Estimated by a model fitted to DFT

## alpha-quartz SiO2 (space group P3221), F on O's site next to interstitial Be
estimated hybrid DFT (HSE06) results
binding energy (positive if they attract) (F_O(-1) + Be_i(0) → F_O–Be_i(-1)): 0.7 eV

## monoclinic HfO2, diffusion of interstitial As, 5+ charge state
ML-predicted DFT (r2SCAN) results
migration barrier: 2.87 eV